Estimates, from a fitted model

# ML-estimated rigidity [gigapascals]; ML-estimated thermal conductivity λ [W/(m K)]
Hf2B2O7, 111, 9
AlPTa, 94, 10
Fe2.925Ca0.0729Ni0.0081Mg0.069Al1.9Si3O12, 94, 4.3
hexagonal RuSi2 (ruthenium silicide) [P6_422], 117, 15
CrRhNi intermetallic, 96, 29
Ti2BO, 137, 32
Mn2GeC, 76, 14
Hf0.04V0.96Ge (hafnium vanadium germanide), 97, 4.7
Zr2S3 (zirconium sulfide), 46.0, 14
Y2SrFe2O7 (yttrium strontium iron oxide), 73, 4.0
Cu2Ga0.11Ge0.89Se3, 21.9, 1.6
Cd2Sn intermetallic, 16.3, 38
orthorhombic Nb0.2V1.8O5 (niobium vanadium oxide) [P2_12_12_1], 34.2, 2.6
NaYb2CrB2O8, 65, 3.7
Ta2AlB (tantalum aluminum boride), 133, 35
NaAs0.92Sn0.08 [C2/c], 13.4, 1.1
Ba0.92Ni4Sb7.6Sn4.4, 43.2, 15
KInS2O8, 20.2, 2.6
KMn2P2HS9, 12.6, 1.5
Mg1.94Be0.06Si0.79Sn0.2Sb0.01, 44.4, 3.7
cubic VNb2 intermetallic [Fd-3m], 38.9, 18
Ho2Te3 (holmium(III) telluride), 24.7, 1.4
Ca3InN3, 46.6, 4.2
HfS, 88, 23